Machine-learning estimates for materials that may not exist.

Task: estimate the ML model of the study of adsorption in HSE06 (starting from r2SCAN's structures) result for a (20-23)-oriented surface of YMgGe (yttrium magnesium germanide) [No. 186].
Answer: adsorption energy E_ads of H2O calculated with the HSE06 hybrid functional -1.10 eV

Task: estimate the ML-RPBE result for a (010)-oriented surface of Sc-Ir-Pd-Al compound Sc2IrPdAl4 [No. 38].
Answer: E_ads(O) from RPBE -2.61 eV

Q: What does an ML model of the study of adsorption in HSE06 (starting from r2SCAN's structures) give for a (11-22)-oriented ScHfPS2 surface [No. 156]?
A: The HSE06 adsorption energy of H is 0.21 eV.

Task: estimate the ML-RPBE result for a (103)-oriented Pd5AsTm2 surface [No. 71].
Answer: E_ads(H) from RPBE -0.34 eV

Q: What does ML-DFT (r2SCAN) give for a (100)-oriented surface of Zr-Ti-W compound ZrTi2W [No. 123]?
A: The Ead of C using r²SCAN is 0.07 eV.

Task: estimate the ML model of the study of adsorption in HSE06 (starting from r2SCAN's structures) result for a (100)-oriented surface of TiC (titanium carbide) [No. 205].
Answer: adsorption energy E_ads of CO calculated with the HSE06 hybrid functional -1.21 eV

Task: estimate the ML-RPBE result for the (001) surface of Ag3Sn6As [Pm].
Answer: OH adsorption energy using the revised PBE functional of Hammer, Hansen and Nørskov 0.16 eV

Q: What does ML-BEEF-vdW, on RPBE's structures give for a (111)-oriented surface of SrCu6O8 (strontium copper oxide) [No. 225]?
A: The BEEF-vdW adsorption energy of OOH is 3.79 eV.

Task: estimate the ML-RPBE result for the (001) surface of Ba4Pd2HfO8 [I-4m2].
Answer: E_ads(C) from RPBE 4.18 eV

Task: estimate the ML model of the study of adsorption in HSE06 (starting from r2SCAN's structures) result for a (001)-oriented surface of Ba-Cd-In-Sn compound BaCd2InSn [No. 129].
Answer: adsorption energy E_ads of HCOO calculated with the HSE06 hybrid functional -2.25 eV

Q: What does ML-RPBE give for a (010)-oriented surface of Sc-Hf-Zr compound Sc3Hf2Zr [No. 11]?
A: The E_ads(H) from RPBE is -0.97 eV.

Task: estimate the ML model of the study of adsorption in HSE06 (starting from r2SCAN's structures) result for the (110) surface of MnAs [Fm-3m].
Answer: adsorption energy E_ads of CO calculated with the HSE06 hybrid functional -0.68 eV